CaMg3Ge2O8 (space group P-1), V_{O}, optimal growth conditions for forming the defect; ML-r2SCAN with HSE06 band edges (remark: further charges may be stable); defect formation enthalpy with the Fermi energy at midgap: 1.04 eV
HfTiO4 (space group P21212), Na_{i}; an ML model of the study of a defect (r2SCAN, against HSE06's band edges) (remark: further charges may be stable); ΔHf of the defect at EF = E_VBM + Eg/2 in its most favorable growth limit: 1.00 eV
Bi7Ta3O18 (space group P1), In_{i}; an ML model of the study of a defect (r2SCAN, against HSE06's band edges) (remark: further charges may be stable); ΔHf of the defect at EF = E_VBM + Eg/2 in its most favorable growth limit: 1.86 eV
CuAlSe2 (space group I-42d), H_{i}, optimal growth conditions for forming the defect; ML-r2SCAN with HSE06 band edges (remark: further charges may be stable); defect formation enthalpy with the Fermi energy at midgap: 1.77 eV
ScIn7P8 (space group Cm), Ni_{i}; an ML model of the study of a defect (r2SCAN, against HSE06's band edges) (remark: further charges may be stable); ΔHf of the defect at EF = E_VBM + Eg/2 in its most favorable growth limit: 1.78 eV
zinc-blende ZnPo, H_{i}; an ML model of the study of a defect (r2SCAN, against HSE06's band edges) (remark: further charges may be stable); ΔHf of the defect at EF = E_VBM + Eg/2 in its most favorable growth limit: 1.75 eV
Ba2YTiCuW2O12 (space group P2/c), F_{O}, optimal growth conditions for forming the defect; ML-r2SCAN with HSE06 band edges (remark: further charges may be stable); defect formation enthalpy with the Fermi energy at midgap: 1.38 eV
W3MoSe8 (space group P-6m2), V_{W}, optimal growth conditions for forming the defect; ML-r2SCAN+rVV10 with HSE06 band edges (remark: further charges may be stable); defect formation enthalpy with the Fermi energy at midgap: 3.30 eV
Cu2ZnSiTe2Se2 (space group C2), Mg_{Te}; an ML model of the study of a defect (r2SCAN, against HSE06's band edges) (remark: further charges may be stable); ΔHf of the defect at EF = E_VBM + Eg/2 in its most favorable growth limit: 2.88 eV
Bi2O2Te (space group I4/mmm), H_{i}; an ML model of the study of a defect (r2SCAN, against HSE06's band edges) (remark: further charges may be stable); ΔHf of the defect at EF = E_VBM + Eg/2 in its most favorable growth limit: 1.24 eV
Ba2ZnN2 (space group I4/mmm), C_{N}, optimal growth conditions for forming the defect; ML-r2SCAN with HSE06 band edges (remark: further charges may be stable); defect formation enthalpy with the Fermi energy at midgap: 3.28 eV
Be2GaGe2N5 (space group C2221), Sb_{Ge}; an ML model of the study of a defect (r2SCAN, against HSE06's band edges) (remark: further charges may be stable); ΔHf of the defect at EF = E_VBM + Eg/2 in its most favorable growth limit: 2.73 eV